{"formula": "tetragonal Ga2GeSe", "sg": "P4/n, #85", "xc": "ML-DFT-r2SCAN", "mean lattice thermal conductivity with one isotope of each element at 300 K by the Boltzmann equation in r2SCAN [W/(m K)]": 8}
{"formula": "hexagonal SrHfAs2", "sg": "P6_3/mmc, #194", "xc": "ML-DFT-HSE06", "estimated band gap [eV]": 0.0}
{"formula": "monoclinic TiGe3Sb2O12", "sg": "P2_1/c, #14", "xc": "ML-r2SCAN+U", "hole mass [m_e]": 2.6}
{"formula": "monoclinic AgZnInS3", "sg": "Cm, #8", "case": "neutral vacant Ag site (Va_Ag), Ag-rich regime", "xc": "ML-r2SCAN+rVV10", "defect formation energy [eV]": 0.8}
{"formula": "SiO2/HfO2 (amorphous, oxide dipole layer with Sr/Pb = 50/50)", "xc": "ML-DFT-r2SCAN", "remark": "a learned potential made the glass; this method failed a lab check; the HfO2 is largely crystalline", "threshold shift [V]": -1.08}
{"formula": "La14Mg8Sn2Pd7Rh", "sg": "Pm", "case": "(20-1) surface", "xc": "ML-DFT-r2SCAN", "work function [eV]": 3.0}
{"formula": "orthorhombic Ru3P4", "sg": "Pbam, #55", "xc": "ML-DFT-r2SCAN", "bulk modulus [GPa]": 217}
{"formula": "La2AuS4", "sg": "P21/c", "case": "neutral S vacancy, S-rich", "xc": "ML-r2SCAN+rVV10", "defect formation energy [eV]": 1.4}
{"formula": "amorphous Si16.9Ti11.2Mg7.9O64", "xc": "an ML model of a learned potential", "density [g/cm³]": 2.9}
{"formula": "monoclinic HgAl2Si3As4", "sg": "C2, #5", "case": "substitutional Li on the Hg site (Li_Hg)", "xc": "ML-DD-RSH-CAM", "remark": "further charges may be stable", "transition level above valence band (0/-1) [eV]": 0.1}
{"formula": "amorphous Si15.8Nb10.4Zr5.4O68.4", "xc": "ML-DFT-r2SCAN", "remark": "a learned potential made the glass", "static dielectric constant": 9}
{"formula": "orthorhombic YAlO3(010) surface", "sg": "Cmcm, #63", "xc": "ML-DFT-r2SCAN", "ionization potential [eV]": 6.4}